Estimates from a network trained on simulations for real and hypothetical materials (not calculations):

We ran ML-r2SCAN+U on CoMoPoO6 [P21212, #18] and found that its hole effective mass is 6.1 m_e.
We ran ML-DFT-r2SCAN on Ga6Te5Se [P-1, #2] and found that its hole effective mass is 0.52 m_e.
We ran ML-r2SCAN+rVV10 on CsRbCd2Sb2 [P-3m1] and found that its hole effective mass is 0.309 m_e.
We ran ML-DFT-r2SCAN on SnO(SO4) [C2/c, #15] and found that its hole effective mass is 5.0 m_e.
We ran ML-r2SCAN+U on Ba2Sr4La6Co3W6O36 [P-1] and found that its hole effective mass is 8.3 m_e.
We ran ML-r2SCAN+U on NaFeCo5O10 [C2/m, #12] and found that its hole effective mass is 4.1 m_e.
When RaGa2Te2Se2 [Cccm, #66] is calculated with ML-r2SCAN+rVV10, the hole effective mass is 0.71 m_e.
We ran ML-r2SCAN+rVV10 on Sr4PSe2Cl [I4/mmm, #139] and found that its hole effective mass is 0.69 m_e.
When LiSbClF3 [I-42m, #121] is calculated with ML-DFT-r2SCAN, the hole effective mass is 2.72 m_e.
When Ca6As2PI3 [C2/m, #12] is calculated with ML-HSE06 with spin-orbit coupling where it matters, averaged at 300 K, the HSE06 mean hole effective mass m_h* is 1.56 m_e.
When Si10H8S2O [P21, #4] is calculated with ML-r2SCAN+rVV10, the hole effective mass is 1.79 m_e.
We ran ML-r2SCAN+rVV10 on ZnC6H2S4N2·2H2O [P-1, #2] and found that its hole effective mass is 5.1 m_e.
We ran ML-r2SCAN+rVV10 on MgZnSnSe4 [I-4, #82] and found that its hole effective mass is 0.90 m_e.
When VHTeS [R3m] is calculated with ML-r2SCAN+rVV10, the hole effective mass is 1.06 m_e.
We ran ML-DFT-r2SCAN on LaNdMgB10O19 [C2, #5] and found that its hole effective mass is 10.6 m_e.
When K3La2LuTe6 [Pnma, #62] is calculated with ML-r2SCAN+rVV10, the hole effective mass is 0.74 m_e.
When Ag2V2S7 [C2/c] is calculated with ML-DFT-r2SCAN, the hole effective mass is 1.91 m_e.
We ran ML-DFT-r2SCAN on K3AsSe2S2 [P-1] and found that its hole effective mass is 3.05 m_e.
When LaInP2S6 [P21, #4] is calculated with ML-DFT-r2SCAN, the hole effective mass is 1.44 m_e.
When Rb2MnF4 [I4/mmm] is calculated with ML-r2SCAN+U, the hole effective mass is 27.5 m_e.
When AlSbO3 [R3m, #160] is calculated with ML-DFT-r2SCAN, the hole effective mass is 1.33 m_e.
We ran ML-r2SCAN+rVV10 on La6OsCl10 [P-1, #2] and found that its hole effective mass is 2.97 m_e.
We ran ML-r2SCAN+rVV10 on BaCuTiS3 [Cmcm] and found that its hole effective mass is 3.8 m_e.
When Ti2SnO5 [P1, #1] is calculated with ML-r2SCAN+rVV10, the hole effective mass is 1.64 m_e.